Estimated by a model fitted to DFT

| Compound | Symmetry | System | Method | Remark | Acceptor level (0/-1) above E_v [eV] |
|---|---|---|---|---|---|
| monoclinic ZrO2 | P2_1/c | (Sn_Zr + Sc_Zr) complex | ML-estimated HSE | shallow levels aren't counted | 0.67 |
| 4H-SiC | - | (Se_C + B_C) complex | estimated HSE | shallow levels aren't counted | 2.92 |